Machine-learning estimates, not calculations

crystal & theory & remark & work of interfacial separation [J/m^2] \\
\hline
BaTe (100) [Fm-3m] with a ZnO (10-10) [P6_3mc] overlayer & estimated r2SCAN+rVV10 & - & 1.34 \\
ThRh3 (110) [Pm-3m] with a Pt (111) [Fm-3m] overlayer & estimated r2SCAN+rVV10 & - & 4.09 \\
LaNbO4 (110) [C2/c] with a VH2 (110) [Fm-3m] overlayer & estimated r2SCAN+rVV10 & this method failed a lab check: work of separation & 1.14 \\
BaSe (100) [Fm-3m] with a LuVO4 (110) [I4_1/amd] overlayer & estimated r2SCAN+rVV10 & - & 0.37 \\
Th2N2Te (101) [I4/mmm] with a Nb4N5 (100) [I4/m] overlayer & estimated r2SCAN+rVV10 & this method failed a lab check: work of separation & 2.05 \\
P6222 TaGe2(10-10) on I4/mcm W5Si3(110) & estimated r2SCAN+rVV10 & - & 3.6 \\
Pd4Se (100) [P-42_1c] with a ScAl3 (110) [Pm-3m] overlayer & estimated r2SCAN+rVV10 & - & 4.42 \\
Ibam Ti6Ge5(010) on Pm-3n Nb3Pt(100) & estimated r2SCAN+rVV10 & - & 3.84 \\
Fd-3m MgRh2O4(110) on P42/mnm GeO2(100) & estimated r2SCAN+rVV10 & - & 1.47 \\
YInO3 (10-10) [P6_3cm] with a HfN (100) [Fm-3m] overlayer & estimated r2SCAN+rVV10 & this method failed a lab check: work of separation & 2.88 \\
MgAg (110) [Pm-3m] with a PtSb (10-10) [P6_3/mmc] overlayer & estimated r2SCAN+rVV10 & - & 1.62 \\
Pmmn Ag3Sn(100) on P-3m1 SrMg2As2(0001) & estimated r2SCAN+rVV10 & this method failed a lab check: work of separation & 0.94 \\
MgO2H2 (0001) [P-3m1] with a CoSn (0001) [P6/mmm] overlayer & estimated r2SCAN+rVV10 & this method failed a lab check: work of separation & 0.45 \\
TiSb2 (110) [I4/mcm] with a BaNb4O6 (001) [P4/mmm] overlayer & estimated r2SCAN+rVV10 & - & 1.08 \\
SrZrO3 (100) [Pm-3m] with a TeO2 (101) [P4_12_12] overlayer & estimated r2SCAN+rVV10 & - & 1.28 \\
Os (0001) [P6_3/mmc] with a Hf (10-10) [P6_3/mmc] overlayer & estimated r2SCAN+rVV10 & - & 5.27 \\